Estimates, from a fitted model

Columns: ML-estimated formation enthalpy [eV per atom]; ML-estimated shear modulus [GPa]; ML-estimated Debye temperature [kelvin]; ML-estimated highest phonon frequency [THz]; ML-estimated total thermal conductivity [W/(cm K)]
Dy<sub>2</sub>Hf<sub>2</sub>Mg<sub>3</sub>Se<sub>3</sub>O<sub>19</sub> is -2.55, 53, 420, 27.7, 0.0233
NI is 0.57, 6.3, 120, 32.1, 0.0259
V<sub>2</sub>CoS<sub>2</sub>O<sub>10</sub> is -1.87, 43.0, 480, 36.5, 0.0278
Li<sub>16.42</sub>Si<sub>3.9</sub>Sn<sub>0.1</sub> is -0.24, 20.8, 490, 13.6, 0.0185
SrAl12O19 is -3.48, 120, 860, 26.7, 0.077
BaCe<sub>0.9</sub>Y<sub>0.1</sub>O<sub>2.975</sub> is -3.53, 53, 370, 17.5, 0.0276
K<sub>2</sub>Zr<sub>2</sub>FeCoO<sub>8</sub> is -2.61, 47.1, 430, 23.0, 0.0244
Pd6Li23 is -0.23, 10.6, 260, 12.4, 0.66
Rb<sub>6</sub>Y<sub>15</sub>As<sub>23</sub> is -1.21, 28.8, 250, 7.25, 0.052
GeOs is -0.11, 71, 280, 9.31, 0.061
AuI3 is -0.06, 6.9, 100, 5.49, 0.0071
ZrClO is -2.83, 28.5, 290, 18.1, 0.0440
K<sub>3</sub>TmNb<sub>4</sub>O<sub>13</sub> is -2.93, 57, 440, 27.0, 0.0137
Cs<sub>3</sub>NiH<sub>5</sub> (space group P4/mbm, #127) is -0.28, 7.7, 160, 42.8, 0.0134
SiSeO4 is -1.93, 37.0, 440, 30.1, 0.0431
AlN2Na3 is -0.61, 36.5, 510, 20.2, 0.0416
HfSi<sub>3</sub> is -0.46, 96, 480, 12.5, 0.260
Nb2Se4O13 is -1.59, 24.5, 300, 29.0, 0.0209
Eu<sub>2</sub>Cu<sub>2</sub>O<sub>5</sub> is -2.25, 51, 350, 18.1, 0.0406
SnSO<sub>3</sub> is -1.46, 15.1, 240, 28.2, 0.0277
NdSnAg is -0.64, 39.1, 260, 5.01, 0.0224
LaPb<sub>2</sub> is -0.62, 21.9, 150, 3.61, 0.125
K<sub>2</sub>Er<sub>2</sub>PtBr<sub>12</sub> is -1.61, 6.3, 120, 7.26, 0.0053
AgSe<sub>3</sub> is -0.01, 11.8, 160, 7.41, 0.00488